monolayer HfSe2 on Ni(100) by ML-r²SCAN+rVV10 → unrelaxed interfacial cleavage energy 1.34 J m-2
iridium ditelluride/1L-SnS junction by ML-r²SCAN+rVV10 → unrelaxed interfacial cleavage energy 0.39 J m-2
tantalum (100)/1L-ZrNCl junction by ML-r²SCAN+rVV10 → unrelaxed interfacial cleavage energy 1.16 J m-2
Nb2CS2/1L-ZrS3 junction by ML-r²SCAN+rVV10 → unrelaxed interfacial cleavage energy 0.29 J m-2